{"compound": "NaBaGdH6", "space_group": "#216", "method": "ML-DFT-r2SCAN", "distance to the next conduction band [eV]": 0.83}
{"compound": "K4Na8Ca3S9", "space_group": "#130", "method": "ML-r2SCAN+rVV10", "distance to the next conduction band [eV]": 0.54}
{"compound": "RbLuW2O8", "space_group": "P-3m1", "method": "ML-DFT-r2SCAN", "distance to the next conduction band [eV]": 0.04}
{"compound": "NaB5As3H17", "space_group": "Aem2", "method": "ML-r2SCAN+rVV10", "distance to the next conduction band [eV]": 0.17}
{"compound": "C8H7ClFAsO", "space_group": "Cc", "method": "ML-r2SCAN+rVV10", "distance to the next conduction band [eV]": 0.00}
{"compound": "Tl2SeTeI2", "space_group": "Pm", "method": "ML-r2SCAN+rVV10", "distance to the next conduction band [eV]": 0.33}
{"compound": "CsMg4(LaO3)(PO4)2", "space_group": "#11", "method": "ML-DFT-r2SCAN", "distance to the next conduction band [eV]": 0.40}
{"compound": "C12H15NO4", "space_group": "#2", "method": "ML-DFT-r2SCAN", "distance to the next conduction band [eV]": 0.11}
{"compound": "Rb2TlBr5", "space_group": "#62", "method": "ML-r2SCAN+rVV10", "distance to the next conduction band [eV]": 0.10}
{"compound": "SrPuAl2Pb2Cl14", "space_group": "#2", "method": "ML-r2SCAN+rVV10", "distance to the next conduction band [eV]": 0.18}
{"compound": "C14H10IS", "space_group": "Pmm2", "method": "ML-r2SCAN+rVV10", "distance to the next conduction band [eV]": 0.07}
{"compound": "B2S3", "space_group": "Pna21", "method": "ML-r2SCAN+rVV10", "distance to the next conduction band [eV]": 0.08}
{"compound": "BaGeF6", "space_group": "R-3", "method": "ML-DFT-r2SCAN", "distance to the next conduction band [eV]": 2.94}
{"compound": "Rb2Ga2ZrO6", "space_group": "C2/m", "method": "ML-DFT-r2SCAN", "distance to the next conduction band [eV]": 1.54}
{"compound": "Tl3Ca2PaO6", "space_group": "#12", "method": "ML-r2SCAN+rVV10", "distance to the next conduction band [eV]": 0.54}
{"compound": "Y2Se6O21", "space_group": "#2", "method": "ML-DFT-r2SCAN", "distance to the next conduction band [eV]": 0.35}
{"compound": "Rb2Na4W3Se12", "space_group": "#1", "method": "ML-r2SCAN+rVV10", "distance to the next conduction band [eV]": 0.09}
{"compound": "Rb2TiF6", "space_group": "#164", "method": "ML-DFT-r2SCAN", "distance to the next conduction band [eV]": 0.01}
{"compound": "TaH6C2O2I3", "space_group": "P-1", "method": "ML-r2SCAN+rVV10", "distance to the next conduction band [eV]": 0.03}
{"compound": "LiSnF3", "space_group": "#14", "method": "ML-r2SCAN+rVV10", "distance to the next conduction band [eV]": 0.06}
{"compound": "SrV2O2F8", "space_group": "#2", "method": "ML-r2SCAN+rVV10", "distance to the next conduction band [eV]": 0.02}
{"compound": "CaAg2SnO4", "space_group": "#143", "method": "ML-r2SCAN+rVV10", "distance to the next conduction band [eV]": 2.98}
{"compound": "KAg2F3", "space_group": "#71", "method": "ML-r2SCAN+rVV10", "distance to the next conduction band [eV]": 4.05}
{"compound": "Sr2CdCl6", "space_group": "C2/m", "method": "ML-r2SCAN+rVV10", "distance to the next conduction band [eV]": 1.50}
{"compound": "Ba3BP8N9O11", "space_group": "#198", "method": "ML-DFT-r2SCAN", "distance to the next conduction band [eV]": 0.03}
{"compound": "Ag6CdO4", "space_group": "#137", "method": "ML-DFT-r2SCAN", "distance to the next conduction band [eV]": 0.78}
{"compound": "HfMgTeO6", "space_group": "#163", "method": "ML-DFT-r2SCAN", "distance to the next conduction band [eV]": 0.23}
{"compound": "BiWSbO6", "space_group": "Pca21", "method": "ML-DFT-r2SCAN", "distance to the next conduction band [eV]": 0.03}
{"compound": "NaMgAlH6", "space_group": "#216", "method": "ML-DFT-r2SCAN", "distance to the next conduction band [eV]": 2.24}
{"compound": "NaBi(SO4)2", "space_group": "#11", "method": "ML-DFT-r2SCAN", "distance to the next conduction band [eV]": 0.14}
{"compound": "MgScTlCl6", "space_group": "#163", "method": "ML-r2SCAN+rVV10", "distance to the next conduction band [eV]": 0.00}
{"compound": "GaAcO3", "space_group": "#12", "method": "ML-DFT-r2SCAN", "distance to the next conduction band [eV]": 1.50}